All values below are estimates from a machine-learned model of what the named method would give, not calculations or measurements. Some random noise has been added.

The short answer is that the ML-predicted HSE binding energy (positive if they attract) (between neutral defects) for a defect pair of substitutional gold and a hydrogen interstitial defect in Ge is 1.1 eV.
The trap binding energy (last interstitial only, all species neutral, positive if trapped) for zinc at an interstitial site trapped by a monovacancy with three P substituted in its first shell in Si, according to ML-predicted HSE, is 4.7 eV.
Here the pairing energy (energy cost of separating the pair) for neutral defects for O on C's site next to Sb on Si's site in 4H-SiC (P63mc) is given by ML-predicted HSE as 1.4 eV.
The ML-predicted HSE data give the trap binding energy (last interstitial only, all species neutral, positive if trapped) for a vacant site bordered by one Ge in substitutional positions in Si-I with an interstitial oxygen atom attached as 2.5 eV.
In ML-predicted HSE, the binding energy for neutral pair from neutral constituents (energy cost of separating the pair) associated with a complex of an interstitial Ag atom and a Zn-on-Ge substitution in zinc-blende Si0.5Ge0.5 (No. 216, atomically ordered alloy) is 1.5 eV.
The ML-predicted r²SCAN value of the relaxed work of separation (cost per unit area of detaching the film, with the impurity on the more favourable face) for Al(111) on ε-TaN-type TaN(11-20) with 13.8 oxygen atoms per square nanometre trapped beneath the film (remark: not checked against measurements) is about 1.4 J/m2.
Using ML-predicted r²SCAN, we find that the best-site segregation energy (interface minus semiconductor interior) for an extra palladium atom between lattice sites placed at the TiB2-on-Si(111) interface (remark: an idealized interface) is -1.18 eV.
With ML-predicted r²SCAN, the relaxed film-substrate work of separation for TiN(001) on MgO(110) with oxygen at 0.62 monolayer coverage trapped beneath the film (remark: not checked against measurements) is 1.74 J/m2.
Entry for a single ruthenium interstitial at the plane of contact between a-ScTaO4 and SiGe(001) (remark: an idealized interface; a learned potential made the glass): ML-predicted r²SCAN segregation energy (energy change on moving the dopant from inside the semiconductor to its most stable interface site) = -0.1 eV.
If you need the binding energy (positive if they attract) (between neutral defects) for the manganese interstitial neighboring a vacant silicon site (Mnᵢ–Va_Si) in zinc-blende SiGe (modeled as an ordered alloy), ML-predicted HSE gives about 3.3 eV.
For reference, the ML-predicted HSE binding energy (positive if they attract) (between neutral defects) for the Cu–C complex (Cuᵢ–Cᵢ) in O4 Si1 Zr1 (#141) is 3.6 eV.
What does ML-predicted HSE give for the binding energy (neutral defects, energy cost of separating the pair) of Ge-site P adjacent to Ge-site Co in zinc-blende SiGe (chemically ordered alloy)? 1.6 eV.
Property: interfacial work of separation; system: a layer of W(110) on a substrate of polar orthorhombic hafnia-type HfO2(110) with chlorine at 0.55 monolayer coverage sandwiched between them (remark: not checked against measurements); ML-predicted r²SCAN value: 0.2 J/m2.
When a vacancy of In next to interstitial Au in CuAu-I ordered InGaAs2 (P-4m2, an ordered alloy) is treated with ML-predicted HSE, the complex binding energy (> 0 is attractive) for neutral defects is 2.6 eV.
